Neural-network predictions for real and hypothetical materials.

Calculations on a (201)-oriented surface of Ba₂BeTeO₆ (C2/m, no. 12) (from the bulk band edges) with ML-HSE06 yield an E_vac − E_VBM of 5.72 eV.
With ML-r2SCAN, we obtain for GaP (001) covered by RhTe₂ an interface energy per unit area of 0.77 J/m².